Calculated results with some random noise added

{"formula": "diamond cubic Si", "sg": "Fd-3m", "case": "Ga_Si-Fe_i complex", "xc": "approximate HSE06", "binding energy with the Fermi level at the valence band's top [eV]": 0.82}
{"formula": "C", "sg": "Fd-3m", "case": "N_C-P_C pair", "xc": "approximate HSE06", "binding energy (attraction positive) for N_C(0) + P_C(+1) → N_C–P_C(+1) [eV]": 0.9}
{"formula": "monoclinic HfO2", "sg": "P21/c", "case": "first-neighbour pair formed by substitutional Nb on the Hf site and C substituting for O", "xc": "approximate HSE06", "remark": "C_O–Nb_Hf(+5) may not be converged", "energy released by the reaction C_O(+4) + Nb_Hf(+1) → C_O–Nb_Hf(+5) [eV]": -0.78}
{"formula": "HfZrO4", "sg": "Pc", "case": "Al on the Zr site next to La on the Hf site, an ordered alloy", "xc": "approximate HSE06", "remark": "the host may rearrange around Al_Zr–La_Hf(+2); the host may rearrange around Al_Zr(+1); the host may rearrange around La_Hf(+1)", "binding energy (positive if they attract) (Al_Zr(+1) + La_Hf(+1) → Al_Zr–La_Hf(+2)) [eV]": 1.18}
{"formula": "β-Ga2O3", "sg": "C2/m", "case": "Be_Ga-Zn_Ga pair", "xc": "approximate HSE06", "charge-conserving binding energy for Be_Ga(-1) + Zn_Ga(-1) → Be_Ga–Zn_Ga(-2) [eV]": -0.06}